Learned estimates of DFT results for possibly hypothetical materials (not calculations)

Q: What does ML-DFT-r2SCAN give for Ra₃WO₆ (P2₁/c)?
A: The estimated bandgap volume deformation potential α_V is -1.3 eV.

Task: estimate the ML-DFT-r2SCAN result for Mg₃SiO₅ (P6₃mc).
Answer: estimated bandgap volume deformation potential α_V -3.4 eV

Q: What does ML-r²SCAN+rVV10 give for CaLa₂O(BO₃)₂ (Pnma)?
A: The estimated bandgap volume deformation potential α_V is -3.0 eV.

Task: estimate the ML-r²SCAN+rVV10 result for Cs₂AlGaSe₄ (Cc).
Answer: estimated bandgap volume deformation potential α_V -1.9 eV

Task: estimate the ML-DFT-r2SCAN result for Ba₃S₄P₆ (P2₁/m).
Answer: estimated bandgap volume deformation potential α_V 1.7 eV

Q: What does ML-r²SCAN+rVV10 give for MgGe₂Se₅ (Amm2)?
A: The estimated bandgap volume deformation potential α_V is 0.4 eV.

Task: estimate the ML-DFT-r2SCAN result for In₆S₇ (P2₁/m).
Answer: estimated bandgap volume deformation potential α_V 4.4 eV

Task: estimate the ML-r²SCAN+U result for AgPb₂IO₆ (Pa-3).
Answer: estimated bandgap volume deformation potential α_V -0.3 eV

Task: estimate the ML-r²SCAN+rVV10 result for Tl₂CaZrS₄ (C2/c).
Answer: estimated bandgap volume deformation potential α_V 4.1 eV

Task: estimate the ML-DFT-r2SCAN result for NaCr₄Ni₂O₁₃ (P2₁/c).
Answer: estimated bandgap volume deformation potential α_V 0.6 eV

Q: What does ML-DFT-r2SCAN give for KInP2O7 (P-1)?
A: The estimated bandgap volume deformation potential α_V is -4.1 eV.

Task: estimate the ML-DFT-r2SCAN result for Ag2ScRhO4 (P2/c).
Answer: estimated bandgap volume deformation potential α_V -1.2 eV

Q: What does ML-DFT-r2SCAN give for Ca₂Pd(PO₄)₂ (C2/m)?
A: The estimated bandgap volume deformation potential α_V is -1.1 eV.

Q: What does ML-r²SCAN+rVV10 give for Si₁₅H₁₂ZnN₄O₄ (P-1)?
A: The estimated bandgap volume deformation potential α_V is 2.1 eV.

Q: What does ML-r²SCAN+rVV10 give for Sr4As2Se (Fd-3m)?
A: The estimated bandgap volume deformation potential α_V is -0.3 eV.

Q: What does ML-r²SCAN+U give for Pb₃Ti₂O₇ (Fmmm)?
A: The estimated bandgap volume deformation potential α_V is 2.2 eV.

Q: What does ML-DFT-r2SCAN give for NaCa(SCN)₃ (P2₁/m)?
A: The estimated bandgap volume deformation potential α_V is 0.8 eV.

Q: What does ML-r²SCAN+rVV10 give for C₁₃H₁₅Cl₂NO₂ (P-1)?
A: The estimated bandgap volume deformation potential α_V is 0.9 eV.

Task: estimate the ML-r²SCAN+rVV10 result for P₄H₁₁C₁₂N₃ (P6₃mc).
Answer: estimated bandgap volume deformation potential α_V 2.3 eV

Task: estimate the ML-DFT-r2SCAN result for NaTm(SO₄)₂ (P2₁/m) (remark: 4f levels left out).
Answer: estimated bandgap volume deformation potential α_V -0.8 eV

Q: What does ML-DFT-r2SCAN give for MnCuAg₃Ge₅As₇ (P4/nmm)?
A: The estimated bandgap volume deformation potential α_V is 0.4 eV.

Task: estimate the ML-r²SCAN+rVV10 result for SmBS₃ (Pna2₁) (remark: 4f levels left out).
Answer: estimated bandgap volume deformation potential α_V 0.8 eV

Q: What does ML-DFT-r2SCAN give for LuSc₃O₆ (R3)?
A: The estimated bandgap volume deformation potential α_V is -1.9 eV.

Task: estimate the ML-r²SCAN+rVV10 result for RbV5S8 (Cm).
Answer: estimated bandgap volume deformation potential α_V 0.7 eV

Task: estimate the ML-DFT-r2SCAN result for AgNbWO₆ (R3).
Answer: estimated bandgap volume deformation potential α_V 4.0 eV

Task: estimate the ML-DFT-r2SCAN result for GdTa2O6 (P-1).
Answer: estimated bandgap volume deformation potential α_V 0.9 eV

Task: estimate the ML-r²SCAN+rVV10 result for ordered Sn₀.₅Ge₀.₅S (Pnma).
Answer: estimated bandgap volume deformation potential α_V 3.0 eV

Task: estimate the ML-DFT-r2SCAN result for AgPtCoO₄ (Imma).
Answer: estimated bandgap volume deformation potential α_V -1.3 eV

Task: estimate the ML-DFT-r2SCAN result for La₂Ga₂AgHSe₇ (Cmmm).
Answer: estimated bandgap volume deformation potential α_V 1.6 eV

Task: estimate the ML-DFT-r2SCAN result for CoSnB₃MoO₉ (P2).
Answer: estimated bandgap volume deformation potential α_V 0.8 eV

Q: What does ML-r²SCAN+U give for Ca₃CoScO₆ (C2/c)?
A: The estimated bandgap volume deformation potential α_V is -0.8 eV.

Task: estimate the ML-DFT-r2SCAN result for In₂BO₂F₅ (Pm).
Answer: estimated bandgap volume deformation potential α_V -3.8 eV